{"compound": "MgCu2GeSe2S2", "space_group": "Pmn2_1, no. 31", "method": "ML-DFT-r2SCAN", "electron polaron binding [meV]": 8}
{"compound": "SnRbIO6", "space_group": "P6_322, no. 182", "method": "ML-DFT-r2SCAN", "electron polaron binding [meV]": 135}
{"compound": "Nb2La2O7F2", "space_group": "C2/m, no. 12", "method": "ML-DFT-r2SCAN", "electron polaron binding [meV]": 343}
{"compound": "ZnBr2TeSe3", "space_group": "P1, no. 1", "method": "ML-r2SCAN+rVV10 and r2SCAN", "electron polaron binding [meV]": 27}
{"compound": "terbium oxysulfide", "space_group": "P-3m1, no. 164", "method": "ML-DFT-r2SCAN", "electron polaron binding [meV]": 98}
{"compound": "WAlO3", "space_group": "P6_3/mmc, no. 194", "method": "ML-DFT-r2SCAN", "electron polaron binding [meV]": 90}
{"compound": "RhIn6KCl8", "space_group": "C2, no. 5", "method": "ML-r2SCAN+rVV10 and r2SCAN", "electron polaron binding [meV]": 65}
{"compound": "Y3O3Se", "space_group": "R-3, no. 148", "method": "ML-DFT-r2SCAN", "electron polaron binding [meV]": 67}
{"compound": "CdAg2GeTe2S2", "space_group": "C2, no. 5", "method": "ML-r2SCAN+rVV10 and r2SCAN", "electron polaron binding [meV]": 6}
{"compound": "Sr3Se2O", "space_group": "P-3m1, no. 164", "method": "ML-r2SCAN+rVV10 and r2SCAN", "electron polaron binding [meV]": 65}
{"compound": "silver orthosilicate", "space_group": "P4_2/n, no. 86", "method": "ML-DFT-r2SCAN", "electron polaron binding [meV]": 52}
{"compound": "AgLaRaTe3", "space_group": "Cmcm, no. 63", "method": "ML-r2SCAN+rVV10 and r2SCAN", "electron polaron binding [meV]": 26}
{"compound": "Sr4O3S", "space_group": "R-3m, no. 166", "method": "ML-r2SCAN+rVV10 and r2SCAN", "electron polaron binding [meV]": 125}
{"compound": "Ca3SbLaO3", "space_group": "P6_3/mmc, no. 194", "method": "ML-DFT-r2SCAN", "electron polaron binding [meV]": 75}
{"compound": "Ca8B2N5F7", "space_group": "Immm, no. 71", "method": "ML-DFT-r2SCAN", "electron polaron binding [meV]": 149}
{"compound": "Ca5Ge4AsBr12F3", "space_group": "Pm-3m, no. 221", "method": "ML-r2SCAN+rVV10 and r2SCAN", "electron polaron binding [meV]": 63}
{"compound": "InY2O4Br", "space_group": "Cmcm, no. 63", "method": "ML-DFT-r2SCAN", "electron polaron binding [meV]": 102}
{"compound": "SnZr3O4F6", "space_group": "P-1", "method": "ML-DFT-r2SCAN", "electron polaron binding [meV]": 292}
{"compound": "LuCa2AsO6", "space_group": "P2_1/c, no. 14", "method": "ML-DFT-r2SCAN", "electron polaron binding [meV]": 153}
{"compound": "Ga2Cr3O12", "space_group": "C2/c", "method": "ML-DFT-r2SCAN", "electron polaron binding [meV]": 287}
{"compound": "NbGdCa2O6", "space_group": "P2_1/c, no. 14", "method": "ML-DFT-r2SCAN", "electron polaron binding [meV]": 223}
{"compound": "La2Sr2O5", "space_group": "P-1, no. 2", "method": "ML-DFT-r2SCAN", "electron polaron binding [meV]": 177}
{"compound": "dysprosium oxysulfide", "space_group": "P-3m1, no. 164", "method": "ML-DFT-r2SCAN", "electron polaron binding [meV]": 99}
{"compound": "Cr22Cd7S40", "space_group": "C2, no. 5", "method": "ML-r2SCAN+rVV10 and r2SCAN", "electron polaron binding [meV]": 25}